Estimated by a model fitted to DFT

* Fddd RuGa2 (111) covered by Fm-3m Rh (111): estimated r2SCAN+rVV10 (remark: this method failed a lab check: work of separation) work of separation 3.72 J m⁻²
* P6/mmm SrAg5 (11-21) covered by Fd-3m YPt2 (110): estimated r2SCAN+rVV10 work of separation 2.4 J m⁻²
* NiAl(110) on ZnO(11−20) (wurtzite structure): estimated r2SCAN+rVV10 (remark: this method failed a lab check: a work of adhesion's change between two substrates) work of separation 1.52 J m⁻²
* Pnma BaCO3 (001) covered by Fm-3m Th (111): estimated r2SCAN+rVV10 (remark: this method failed a lab check: work of separation) work of separation 0.78 J m⁻²
* Fm-3m InTe(111) on R-3m Bi4Te3(10-14): estimated r2SCAN+rVV10 (remark: this method failed a lab check: work of separation) work of separation 0.8 J m⁻²
* Pnma CuSbS2 (001) covered by Pnma FeB (001): estimated r2SCAN+rVV10 (remark: this method failed a lab check: work of separation) work of separation 1.99 J m⁻²
* Fm-3m Th (111) covered by Pnma PtSi (100): estimated r2SCAN+rVV10 work of separation 3.59 J m⁻²
* F-43m GaN(110) on Immm Sr2PdO3(001): estimated r2SCAN+rVV10 work of separation 0.94 J m⁻²
* Pnma SrCaSn (001) covered by P63/mmc Hf (10-11): estimated r2SCAN+rVV10 (remark: this method failed a lab check: work of separation) work of separation 1.67 J m⁻²
* P63/mmc MoS2 (0001) covered by Cmce CoGe2 (110): estimated r2SCAN+rVV10 (remark: this method failed a lab check: work of separation) work of separation 0.82 J m⁻²
* P-3m1 SrMg2Sb2 (10-11) covered by Cmcm ZrSi2 (001): estimated r2SCAN+rVV10 (remark: this method failed a lab check: work of separation) work of separation 0.92 J m⁻²
* Pm-3m TiRu (100) covered by Cmcm Hf3AlN (021): estimated r2SCAN+rVV10 work of separation 5.39 J m⁻²
* P63/mmc Tc (0001) covered by R-3c Ni3C (11-23): estimated r2SCAN+rVV10 work of separation 4.82 J m⁻²
* P4/mmm FePt (001) covered by Pnma PdGe (111): estimated r2SCAN+rVV10 work of separation 3.88 J m⁻²
* Cmcm BaZnOS (110) covered by Ccce AuSn4 (001): estimated r2SCAN+rVV10 (remark: this method failed a lab check: work of separation) work of separation 0.88 J m⁻²
* P4/mmm CoPt(001) on Pm-3m Cu3Au(100): estimated r2SCAN+rVV10 work of separation 4.57 J m⁻²
* P63/mmc Ti3Al (0001) covered by Pm-3m TmAu (111): estimated r2SCAN+rVV10 work of separation 2.87 J m⁻²
* Fm-3m LiCl (100) covered by Fm-3m TaN (100): estimated r2SCAN+rVV10 (remark: this method failed a lab check: work of separation) work of separation 0.67 J m⁻²
* F-43m ZnTe (100) covered by I41/amd MoB (001): estimated r2SCAN+rVV10 (remark: this method failed a lab check: work of separation) work of separation 1.3 J m⁻²
* P63mc Ru7B3(0001) on Fm-3m La(111): estimated r2SCAN+rVV10 work of separation 4.41 J m⁻²
* Mg(0001) on ThO2(111) (fluorite structure): estimated r2SCAN+rVV10 (remark: this method failed a lab check: a work of adhesion's change between two substrates) work of separation 0.54 J m⁻²
* I4/mmm WSi2(110) on Fd-3m ZrMo2(111): estimated r2SCAN+rVV10 work of separation 5.01 J m⁻²
* P-3m1 ZrS2 (0001) covered by P4/mmm TiAl (101): estimated r2SCAN+rVV10 (remark: this method failed a lab check: work of separation) work of separation 1.44 J m⁻²
* P6322 Ni3N (10-11) covered by P63/mmc Ti2GaC (0001): estimated r2SCAN+rVV10 work of separation 4.72 J m⁻²